Estimates, from a fitted model

# ML-estimated band gap [electronvolts]; ML-estimated fusion temperature [K]; ML-estimated volume per atom [Å³ per atom]
CsLiCl$_2$ is 8.2, 776, 28
AlPS is 2.2, 1300, 17.0
Be$_{0.03}$Zn$_{0.97}$O is 3.3, 2029, 11.9
Ag$_3$In$_2$AlSe$_6$ is 1.7, 1159, 26
CeO$_{1.9}$Cl$_{0.1}$N$_{0.0042}$ is 3.2, 2537, 14.1
ZrBi$_4$O$_8$ is 2.8, 1416, 15.4
BaAl$_2$SiO$_6$ is 6.7, 1892, 12.6
BaS$_{0.85}$Se$_{0.15}$ is 3.5, 2175, 33